# Estimates from a network trained on simulations for materials that may not exist (not first-principles results)

We ran ML-r2SCAN on As3SY4 [I4/mmm] and found that its elastic stiffness constant C11 is 200 GPa.
When interstitial H in Pd3NbTe4 [P-43m] is calculated with ML-r2SCAN+rVV10 with HSE06 band edges (remark: further charges may be stable), the donor ionization energy (+/0) is 0.63 eV.
We ran ML-r2SCAN on TaCoAu2 [P4/mmm] and found that its absorptive part of the interband relative permittivity at 0.75 eV is 56.
When K2ZrSb2F16 [C2/m] is calculated with ML-r2SCAN shifted to the HSE06 gap, the direct optical absorption onset E_onset at 1 μm⁻¹ is 8.09 eV.
We ran ML-r2SCAN on Pt2RuW3 [P4/mmm] and found that its B/G ratio is 1.93.
When Fm-3m Ar(100) on Fm-3m SrS(100) is calculated with ML-r2SCAN+rVV10 with HSE06 band edges, the electron barrier from SrS into Ar is 0.86 eV.
When Ba4H6O15Rb4W4 [Fmmm] is calculated with ML-r2SCAN, the highest zone-centre LO frequency is 2204 cm^-1.
When AlIO6Sr [P312] is calculated with ML-r2SCAN shifted to the HSE06 gap, the index of refraction n for 589 nm light is 1.77.